Read every value below as a machine-learned estimate of what the stated method would give, not as a calculation or measurement. Some random noise has been added.

Note that the surrogate HSE06 capture energy (drop in energy on adding one neutral interstitial to the neutral cluster) for an extra Cl atom between lattice sites held at a vacancy with two Te on neighbouring lattice sites in silicon is 3.1 eV.
The predicted pair binding energy (neutral charge states, negative if unbound) for silicon with Nb substituting for Si sitting right next to a substitutional Sr atom, using surrogate HSE06, is 3.7 eV.
In the surrogate HSE06 description of a pair of adjacent defects in WSe2 (P63/mmc) comprising Li substituting for W and interstitial Ru, the association energy (energy released on pairing, with all species neutral) is 3.81 eV.
Our surrogate HSE06 estimate of the pair binding energy (neutral charge states, negative if unbound) for the Fe-on-Ti substitution with Re at a site normally held by Ti as its nearest neighbour in TiO2 (I41/amd) is about 1.6 eV.
Checked the surrogate r2SCAN interfacial segregation energy (energy at the preferred interface site, taking the semiconductor interior as zero) for the Mg2La/Si(111) interface with Zr at an interstitial site (remark: an idealized interface) and got -0.6 eV.
The predicted relaxed work of separation (impurity left on the energetically preferred surface) for Pt(001) bonded to rutile-type RuO2(100) with H at a dose of 8.4e14 cm^-2 in between (remark: not checked against measurements), using surrogate r2SCAN, is 0.8 J/m2.
[surrogate HSE06] The pair binding energy (energy of the isolated neutral defects minus that of the neutral pair) for a single B atom replacing Si and the Al-on-Si substitution on neighbouring sites in SiGe is 0.1 eV.
